Rough figures, taken from calculations and perturbed at random.

Checked the approximate HSE06 binding energy Eb (neutral pair from neutral constituents, energy cost of separating the pair) for the Al_B-B_N associate in h-boron nitride (P63/mmc) and got 0.9 eV.
Note on the N_O-H_i associate in hafnium silicate (I41/amd) (remark: N_O–H_i(-2) is lower with its parts further apart): binding energy Eb (N_O⁻¹ + H_i⁻¹ ⇌ (N_O-H_i)⁻², energy cost of separating the pair) with approximate PBE0 is about -0.3 eV.
If you need the E_seg (bulk → site) for the P-doped a-Ti0.50(Si,Ge)0.50/Si0.5Ge0.5 interface (sample 3, dopant on Si site 1 in layer 1, coordination 1 Ti + 1 Ge + 2 Si), approximate HSE06 + spin-orbit coupling gives -1.19 eV.
The binding energy Eb (n-type limit, EF = Ec, energy cost of separating the pair) that approximate HSE06 assigns to the Ca_Ga-Ga_i associate in hexagonal gallium nitride is 0.98 eV.
The approximate r2SCAN+rVV10 work per unit area to separate the interface into two free surfaces for an InGa3N4(010) [wurtzite (11-20)]/CoAsS(010) junction is about 2.40 J m-2.
Based on approximate PBE0, the ε(-1/-2) − Ev for the Y_Ca-H_i associate in α-calcium fluoride (remark: the host may rearrange around Y_Ca–H_i(-1); the host may rearrange around Y_Ca–H_i(-2)) is estimated at about 9.54 eV.
Modelling interstitial tin diffusion in bixbyite indium oxide (Ia-3, 4+ charge state) (remark: In r2SCAN a form with the displaced host atom further from the guest, or the host further rearranged, lies up to 0.9 eV below the lowest compact form; The r2SCAN search in 320 sites also met a path whose top is at only about 1.4 eV; The lowest form's or the saddle's largest moves, in the smaller cell and then in HSE06, add up to over 0.8 Å, so HSE06's value is less sure) with approximate r2SCAN, one finds that the E_mig for 3D diffusion is about 1.95 eV.
If you need the ΔEv (film relative to the substrate) for GdTaO4(001)/BeSe(110) (remark: 4f levels left out), approximate r2SCAN+rVV10 with HSE06 band edges gives about -4.26 eV.
The approximate HSE06 data give the interface segregation energy E_seg with respect to bulk Si for an interfacial Be_Ge or Be_Si defect in the Si0.5Ge0.5/Si(001) heterostructure (1.69 × 10¹⁴ atoms per square centimeter) (remark: the alloy is an ordered stand-in) as -0.55 eV.
The approximate r2SCAN+rVV10 number for the reversible work per unit area to separate the interface into two free surfaces of Ni(111) on a corundum-structured Al2O3(01−12) substrate (remark: this method failed a lab check: a work of adhesion's change between two substrates) is 1.4 J m-2.
